Properties predicted by machine learning for real and hypothetical materials (not simulated directly):

Eu2InB2 (Cmmm) by ML-r2SCAN meta-GGA => elastic tensor component C12 25 GPa
Ba3Ge2In4 (No. 12) by ML-r2SCAN meta-GGA => elastic tensor component C11 71 GPa
Ga7O24Si8 (No. 12) by ML-r2SCAN meta-GGA => density-of-states mass of conduction electrons 4.7 m_e
Al4CCo12 (No. 4) by ML-r2SCAN meta-GGA => hyperbolic bandwidth 0.000 eV